Task: estimate the ML-r²SCAN+rVV10 result for Hg6CdMg2Se9 (space group Cc, no. 9).
Answer: mean lattice thermal conductivity with one isotope of each element at 300 K by the Boltzmann equation in r2SCAN 0.3 W/(m K)

Q: What does ML-r²SCANh give for Mg4Ba2Ge3 (space group R32, no. 155)?
A: The electronic permittivity is 17.